Machine-learning estimates for materials that may not exist (not calculations)

- LaSc5N6 (C2/m, monoclinic): ML-DD-r2SCANH with spin-orbit coupling predicted bandgap 0.87 eV
- C4H14Br4N2Pd (P2_1/c, monoclinic): ML-HSE06 predicted bandgap 2.16 eV
- PtNi64 (R-3m, rhombohedral): ML-HSE06 predicted bandgap 0.00 eV
- Si5O4Te6 (P42/m): ML-HSE06 predicted bandgap 2.13 eV
- Mg2Si2As3P (C2, monoclinic): ML-GW (G₀W₀@r2SCAN) predicted bandgap 2.16 eV
- C8H10FP3O5 (P2_1, monoclinic): ML-HSE06 predicted bandgap 5.53 eV
- CaNi3As2 (P6/mmm, hexagonal): ML-HSE06 predicted bandgap 0.00 eV
- Mg2SnS4 (I-42m): ML-HSE06+D3 predicted bandgap 3.59 eV
- YSeI (Cm): ML-HSE06 predicted bandgap 2.91 eV
- Na3PtY3O8 (R-3m, rhombohedral): ML-HSE06 predicted bandgap 3.79 eV
- BiGa2Al(BO3)4 (C2, monoclinic): ML-DD-RSH-CAM with spin-orbit coupling predicted bandgap 6.29 eV
- Rb2RuBr5F (P2_1/c, monoclinic): ML-HSE06 predicted bandgap 1.76 eV